Estimates, from a fitted model

For each compound: ML-estimated Debye temperature θ_D [K]; ML-estimated modulus of rigidity [GPa]; ML-estimated bulk modulus K [GPa]; ML-estimated highest Γ-point phonon frequency [cm⁻¹]
CsHfAgTe3 | 140 13.5 24.9 170
Ta0.5Ru1.5 | 390 138 277 200
I4/mmm Sm1.99Ba0.01SrO4 | 390 60 112 580
Ag3SbSe4 | 150 11.3 38.7 230
Bi0.85Ti0.15Cu0.4Te2 | 150 15.8 33.6 200
EuTl2GeSe4 | 150 12.4 27.1 250
LiIrSn5 | 240 40.4 77 260
V0.05Cu0.95 | 340 51 143 270
HfAuSi | 310 76 158 360
K1.2Ba4.8Tl2Sb3 | 150 13.5 24.1 140
Mo2.7Re2.3Si3 | 380 126 268 470
LiNNi | 430 42.7 78 830
BaCo2Se3 | 210 19.3 39.8 260
W4.92Ni0.08SiC2 | 380 138 334 680
O3Sn | 400 54 91 930
PrPt3P | 220 54 155 340
Ne0.99Ni0.01 | 96 1.83 1.64 1200
BaNi2Sb2 | 210 24.6 56 210
F-43m HoFe4Pt | 320 64 143 310
TaSeOF9 | 180 7.8 11.4 990
YTbZn | 220 26.2 52 150
I41md DyIrAs | 240 54 146 240
Sr2CuTe0.13W0.87O6 | 360 57 139 850
W7Nb3 | 350 116 270 270
Sb2PdPt | 200 32.6 117 200
Hf17Se15 | 280 59 114 210
Fe2La | 220 25.3 76 240
Cu2Mo3 | 410 89 216 300
LaSiAu | 260 42.3 94 290
Sc0.6Ga0.4Te | 220 25.0 37.9 260
Cu3IrP | 270 55 166 390
Be0.02Cd0.98Se | 180 15.8 54 280